These calculated values have been blurred a little, so none is exact

Task: estimate the approximate HSE06 result for a complex of a La atom occupying a Ca lattice site and a native F interstitial in fluorite CaF2 (remark: the host may rearrange around La_Ca–F_i(-2); the host may rearrange around La_Ca(-2); some electrons of La_Ca(-2) may be the host's own; a lower state of La_Ca(-2) may be missing).
Answer: pair binding energy for Fermi energy at the conduction band edge (energy cost of separating the pair) -0.13 eV

Q: What does approximate HSE06 give for a complex of a Ta atom occupying a Zr lattice site and a vacancy on the O sublattice in m-ZrO2?
A: The pair binding energy for (Ta_{Zr}–V_{O})^{1-} formed from Ta_{Zr}^{0} + V_{O}^{1-} (energy cost of separating the pair) is 0.95 eV.

Task: estimate the approximate HSE06 result for a gallium–oxygen divacancy in beta-Ga2O3 (space group C2/m) (remark: v_Ga–v_O can rearrange into a lower defect; the host may rearrange around v_Ga(-2); v_Ga can rearrange into a lower defect).
Answer: pair binding energy for Fermi energy at mid-gap (energy cost of separating the pair) 3.66 eV

Q: What does approximate HSE06 give for a complex of a Ca atom occupying an Al lattice site and the Cu interstitial in α-Al2O3 (space group R-3c)?
A: The pair binding energy for (Ca_{Al}–Cu_{i})^{0} formed from Ca_{Al}^{1-} + Cu_{i}^{1+} (energy cost of separating the pair) is 0.26 eV.

Q: What does approximate HSE06 give for a complex of a P atom occupying a Si lattice site and a vacancy on the Ge sublattice in zinc-blende Si0.5Ge0.5 (space group F-43m) (long-range-ordered alloy) (remark: P_Si–v_Ge(0) can rearrange into a lower defect; P_Si(+1) can rearrange into a lower defect; v_Ge(-1) can rearrange into a lower defect)?
A: The pair binding energy for (P_{Si}–V_{Ge})^{0} formed from P_{Si}^{1+} + V_{Ge}^{1-} (energy cost of separating the pair) is 1.28 eV.

Task: estimate the approximate HSE06 result for a complex of a Ge atom occupying a Si lattice site and the H interstitial in β-Si3N4 (remark: some electrons of Ge_Si–H_i(-3) may be the host's own).
Answer: pair binding energy for (Ge_{Si}–H_{i})^{3-} formed from Ge_{Si}^{2-} + H_{i}^{1-} (energy cost of separating the pair) -0.79 eV

Q: What does approximate HSE06 give for a complex of a P-on-In antisite defect and a Se atom occupying a P lattice site in cubic InP (space group F-43m)?
A: The pair binding energy for neutral defects (energy cost of separating the pair) is 0.73 eV.

Q: What does approximate HSE06 give for a complex of substitutional O and substitutional Sn in cubic diamond (C)?
A: The pair binding energy for (O_{C}–Sn_{C})^{0} formed from O_{C}^{0} + Sn_{C}^{0} (energy cost of separating the pair) is 3.12 eV.